Machine-learning estimates, not calculations

| Formula | Method | Remark | Result |
|---|---|---|---|
| Ta2N(10-10) on top of NaHF2(01-12) | ML-predicted r²SCAN+rVV10 | this method failed a lab check: work of separation | interface separation energy 0.94 J m-2 |
| CuZn(110) on N-ended Ti3AlN(111) (antiperovskite structure) | ML-predicted r²SCAN+rVV10 | this method has passed no lab check, and failed one on pairs that react | work of interfacial separation per unit area 2.3 J m-2 |
| YGe(001) on top of HfMo2(110) | ML-predicted r²SCAN+rVV10 | - | interface separation energy 2.95 J m-2 |
| TaGe2(0001) on top of ZnPdF6(0001) | ML-predicted r²SCAN+rVV10 | this method failed a lab check: work of separation | interface separation energy 3.41 J m-2 |
| NiSi(001) on top of Ca2Sn(100) | ML-predicted r²SCAN+rVV10 | this method failed a lab check: work of separation | interface separation energy 2.04 J m-2 |
| P63/mmc TiSe(10-10) on Fm-3m Co2MnGa(110) | ML-predicted r²SCAN+rVV10 | - | interface separation energy 2.07 J m-2 |
| SiGe(110) on top of CdF2(110) | ML-predicted r²SCAN+rVV10 | - | interface separation energy 1.92 J m-2 |
| Y2C3(110) on top of cubic CdS(110) | ML-predicted r²SCAN+rVV10 | this method failed a lab check: work of separation | interface separation energy 1.86 J m-2 |
| RuAl(110)/TiSi-ended Mn5Si3-structured Ti5Si3(0001) interface | ML-predicted r²SCAN+rVV10 | this method has passed no lab check, and failed one on pairs that react | work of interfacial separation per unit area 4.21 J m-2 |
| Fm-3m Yb(100) on I-42m Cu2HgGeS4(001) | ML-predicted r²SCAN+rVV10 | this method failed a lab check: work of separation | interface separation energy 3.74 J m-2 |
| Nb(110) on top of MgF2(110) | ML-predicted r²SCAN+rVV10 | this method failed a lab check: work of separation | interface separation energy 0.74 J m-2 |
| Im-3m Na(100) on P63/mmc Ti2AlN(0001) | ML-predicted r²SCAN+rVV10 | - | interface separation energy 1.44 J m-2 |
| In(101) on top of Sc5Si3(0001) | ML-predicted r²SCAN+rVV10 | - | interface separation energy 2.14 J m-2 |
| CoGe(100) on top of TiSi2(010) [Cmcm] | ML-predicted r²SCAN+rVV10 | - | interface separation energy 3.57 J m-2 |
| NaNO3(11-20) on top of Ba3P4(010) | ML-predicted r²SCAN+rVV10 | - | interface separation energy 0.77 J m-2 |
| CoGa(110) on top of Rb2SnCl6(110) | ML-predicted r²SCAN+rVV10 | this method failed a lab check: work of separation | interface separation energy 0.42 J m-2 |
| KNdTe2(10-14) on top of SrHBr(001) | ML-predicted r²SCAN+rVV10 | - | interface separation energy 0.28 J m-2 |
| PdSb2(110) on top of SnS2(0001) | ML-predicted r²SCAN+rVV10 | this method failed a lab check: work of separation | interface separation energy 0.54 J m-2 |
| ZrRh3(111) on top of Rh(111) | ML-predicted r²SCAN+rVV10 | - | interface separation energy 5.25 J m-2 |
| ZrIr3(111) on top of monoclinic MoO2(100) | ML-predicted r²SCAN+rVV10 | - | interface separation energy 2.62 J m-2 |
| Be(0001)/thortveitite-structured Y2Si2O7(110) interface | ML-predicted r²SCAN+rVV10 | this method failed a lab check: a work of adhesion's change between two substrates | work of interfacial separation per unit area 0.92 J m-2 |
| P63mc InN(10-10) on I4/mmm Th2N2Te(101) | ML-predicted r²SCAN+rVV10 | - | interface separation energy 1.26 J m-2 |
| AlTi4N3(0001) on top of cubic CdSe(100) | ML-predicted r²SCAN+rVV10 | this method failed a lab check: work of separation | interface separation energy 2.75 J m-2 |
| Mo2GaC(0001) on top of HfS2(0001) | ML-predicted r²SCAN+rVV10 | this method failed a lab check: work of separation | interface separation energy 1.98 J m-2 |
| BaH2(001) on top of Mg3Sb2(0001) | ML-predicted r²SCAN+rVV10 | - | interface separation energy 1.04 J m-2 |
| Ag(001)/rock salt-structured HfC(110) interface | ML-predicted r²SCAN+rVV10 | this method has passed no lab check, and failed one on pairs that react | work of interfacial separation per unit area 2.45 J m-2 |
| Rh(001)/Mo-ended cubic perovskite-structured SrMoO3(001) interface | ML-predicted r²SCAN+rVV10 | this method has passed no lab check, and failed one on pairs that react | work of interfacial separation per unit area 3.01 J m-2 |
| InBi(001) on top of Ru(10-11) | ML-predicted r²SCAN+rVV10 | - | interface separation energy 2.41 J m-2 |
| cubic GeTe(100) on top of InOF(101) | ML-predicted r²SCAN+rVV10 | - | interface separation energy 0.55 J m-2 |
| Re(0001)/zircon-structured ScPO4(100) interface | ML-predicted r²SCAN+rVV10 | this method failed a lab check: a work of adhesion's change between two substrates | work of interfacial separation per unit area 0.81 J m-2 |
| MgB2(0001) on top of ScB2(0001) | ML-predicted r²SCAN+rVV10 | - | interface separation energy 7.18 J m-2 |
| Y(0001)/matlockite-structured LaOCl(001) interface | ML-predicted r²SCAN+rVV10 | this method failed a lab check: a work of adhesion's change between two substrates | work of interfacial separation per unit area 0.76 J m-2 |